(210)-oriented AgLa3O5 surface (No. 62) by ML-r²SCAN -> IP 4.7 eV
(102)-oriented Zn2GeSnP4 surface (No. 121) by ML-r²SCAN+rVV10 -> IP 5.4 eV
(310)-oriented SnInZnN3 surface (No. 58) by ML-r²SCAN -> IP 5.2 eV
(011)-oriented lithium perchlorate surface (No. 62) by ML-r²SCAN -> IP 8.3 eV
Na2ZrSe3 (C2/m), (13-2) surface by ML-r²SCAN+rVV10 -> IP 5.3 eV
(122)-oriented In5Ba2P5 surface (No. 62) by ML-r²SCAN -> IP 3.7 eV
(001)-oriented NaKI2 surface (No. 122) by ML-r²SCAN+rVV10 -> IP 6.3 eV
(110)-oriented Mg2SrO3 surface (No. 12) by ML-r²SCAN -> IP 4.0 eV